A fitted model's guesses for known or invented materials.

When the (001) surface of S2IAt [C2/m] is calculated with ML-r²SCAN+rVV10, the ionization energy is 5.79 eV.
When the (001) surface plane of Ba<sub>3</sub>ScBi<sub>3</sub> [C2/m, monoclinic] is calculated with ML-r2SCAN meta-GGA, the ionization energy is 3.16 eV.
When the (01-1) surface plane of CaZnMn(PO<sub>4</sub>)<sub>2</sub> [P-1, triclinic] is calculated with ML-r²SCAN+U, the ionization energy is 6.42 eV.
We ran ML-r2SCAN meta-GGA on the (100) surface of GeO [P42/mnm] and found that its ionization energy is 5.00 eV.
We ran ML-r2SCAN meta-GGA on monoclinic BaZnTi2N4 (230) [No. 7] and found that its ionization energy is 3.32 eV.
When the (010) surface plane of Ra<sub>5</sub>P<sub>2</sub>O<sub>2</sub> [Ima2, orthorhombic] is calculated with ML-r2SCAN meta-GGA, the ionization energy is 2.11 eV.
When the (110) surface plane of CaIn<sub>2</sub>GeTe<sub>4</sub> [I-42m, tetragonal] is calculated with ML-r2SCAN meta-GGA, the ionization energy is 4.52 eV.
When the (001) surface plane of GeNb<sub>2</sub>O<sub>7</sub> [Pnna, orthorhombic] is calculated with ML-r²SCAN+rVV10, the ionization energy is 8.24 eV.
We ran ML-r2SCAN meta-GGA on the (111) surface plane of elpasolite Rb<sub>2</sub>NaInF<sub>6</sub> and found that its ionization energy is 6.54 eV.
When the (01-15) surface plane of ZnSiN<sub>2</sub> [R-3m, rhombohedral] is calculated with ML-r²SCAN+rVV10, the ionization energy is 5.06 eV.
When the (011) surface of PdSiS3 [Pmma] is calculated with ML-r2SCAN meta-GGA, the ionization energy is 6.13 eV.
We ran ML-GGA-PBEsol on the (100) surface plane of InGaO<sub>2</sub> [Pbca, orthorhombic] and found that its ionization energy is 4.77 eV.
When the (110) surface of Cs2TeCl6 [Fm-3m] is calculated with ML-r²SCAN+rVV10, the ionization energy is 6.64 eV.
We ran ML-r2SCAN meta-GGA on the (110) surface of Li2RuTeO6 [P2/c] and found that its ionization energy is 5.48 eV.
We ran ML-r2SCAN meta-GGA on the (001) surface plane of NaPrO<sub>2</sub> [I4<sub>1</sub>/amd, tetragonal] (remark: 4f levels left out) and found that its ionization energy is 3.95 eV.
When the (10-1) surface plane of CCl<sub>4</sub> [C2/c, monoclinic] is calculated with ML-r²SCAN+rVV10, the ionization energy is 7.60 eV.
We ran ML-r²SCAN+rVV10 on the (010) surface of CaSn2O3 [Pnma] and found that its ionization energy is 5.04 eV.
When the (201) surface plane of CsTlO [C2/m, monoclinic] is calculated with ML-r2SCAN meta-GGA, the ionization energy is 3.02 eV.
We ran ML-r²SCAN+rVV10 on the (010) surface plane of MgSi<sub>4</sub>H<sub>16</sub>C<sub>17</sub>S<sub>2</sub>N<sub>4</sub> [P2/c, monoclinic] and found that its ionization energy is 5.05 eV.
We ran ML-r2SCAN meta-GGA on the (001) surface of Sr2ThGeMo2O12 [I41/a] and found that its ionization energy is 7.15 eV.
When the (010) surface of Ba2SiAg4SnS8 [P-1] is calculated with ML-r²SCAN+rVV10, the ionization energy is 5.28 eV.
We ran ML-r²SCAN+rVV10 on the (001) surface plane of GeSr<sub>2</sub>Te<sub>4</sub> [C2/m, monoclinic] and found that its ionization energy is 5.09 eV.
When the (20-1) surface of LiAl2NbN4 [P21] is calculated with ML-r2SCAN meta-GGA, the ionization energy is 4.95 eV.
When the (0001) surface plane of Rb<sub>8</sub>V<sub>6</sub>O<sub>19</sub> [R-3, rhombohedral] is calculated with ML-r2SCAN meta-GGA, the ionization energy is 5.42 eV.
When the (310) surface plane of RbNa<sub>4</sub>LiBr<sub>6</sub> [I4/m, tetragonal] is calculated with ML-r²SCAN+rVV10, the ionization energy is 6.30 eV.
When hexagonal BePtSe3 (10-10) [No. 194] is calculated with ML-r2SCAN meta-GGA, the ionization energy is 5.46 eV.
We ran ML-r2SCAN meta-GGA on the (0001) surface plane of FeAl<sub>2</sub>VO<sub>6</sub> [R3, rhombohedral] and found that its ionization energy is 4.10 eV.
We ran ML-r2SCAN meta-GGA on the (51-2) surface plane of KVMoO<sub>6</sub> [Cm, monoclinic] and found that its ionization energy is 7.27 eV.
We ran ML-r²SCAN+rVV10 on the (0001) surface of H6Se2S [P-3] and found that its ionization energy is 5.74 eV.
We ran ML-r2SCAN meta-GGA on tetragonal GaAsS4 (100) [No. 82] and found that its ionization energy is 6.28 eV.
We ran ML-r2SCAN meta-GGA on the (0001) surface of LuW(AsO4)3 [R-3] and found that its ionization energy is 8.33 eV.
When the (10-13) surface plane of CaSr<sub>7</sub>Co<sub>4</sub>Nb<sub>4</sub>O<sub>24</sub> [P3m1, trigonal] is calculated with ML-r2SCAN meta-GGA, the ionization energy is 4.88 eV.